Output of a DFT surrogate for possibly hypothetical materials (not simulated directly).

Fm-3m CeO2(111) on P-4m2 Ga2AsP(001) [zincblende (100)] by ML-r2SCAN+rVV10 with HSE06 band edges → valence offset (film less substrate) -2.6 eV